Estimated by a model fitted to DFT

ML-r2SCAN+rVV10 run on film of Hf(10-11) on NdGa2(10-11) finished: work per unit area to separate the interface into two free surfaces = 2.95 J m⁻²
ML-r2SCAN+rVV10 run on P63/mmc Re(10-11) on P6/mmm SrAg5(0001) finished: work per unit area to separate the interface into two free surfaces = 3.06 J m⁻²
ML-r2SCAN+rVV10 run on film of Cr3C(001) on Na2PtO2(011) (remark: this method failed a lab check: work of separation) finished: work per unit area to separate the interface into two free surfaces = 1.85 J m⁻²
ML-r2SCAN+rVV10 run on Pnma ZrPtGe(100) on Fm-3m LaH2(110) finished: work per unit area to separate the interface into two free surfaces = 2.26 J m⁻²
ML-r2SCAN+rVV10 run on Mo(110) on WB(112) (α-MoB structure) (remark: this method has passed no lab check, and failed one on pairs that react) finished: reversible work per unit area to separate the interface into two free surfaces = 5.01 J m⁻²
ML-r2SCAN+rVV10 run on P4/mmm MnGa(001) on Pmmn RuB2(100) finished: work per unit area to separate the interface into two free surfaces = 3.95 J m⁻²
ML-r2SCAN+rVV10 run on film of Hf5Te4(100) on LiC(011) (remark: this method failed a lab check: work of separation) finished: work per unit area to separate the interface into two free surfaces = 0.23 J m⁻²
ML-r2SCAN+rVV10 run on Ce(111) in contact with Ta-ended TaN(0001) (tungsten carbide type) (remark: this method has passed no lab check, and failed one on pairs that react) finished: reversible work per unit area to separate the interface into two free surfaces = 3.64 J m⁻²